Approximate values from a learned model for materials that may not exist

We ran ML-HSE06 with spin–orbit coupling on Zn0.3125Cd0.6875Se/Hg0.4375Mg0.5625Se on InP(001) (remark: this method failed a lab check) and found that its conduction-band offset (second layer minus the first layer) is -0.14 eV.

We ran ML-HSE06 with spin–orbit coupling on the Zn0.75Hg0.25S/Zn0.9375Mg0.0625S0.125Se0.875 heterojunction grown on ZnTe(110) (remark: this method failed a lab check) and found that its conduction-band offset (second layer minus the first layer) is 0.46 eV.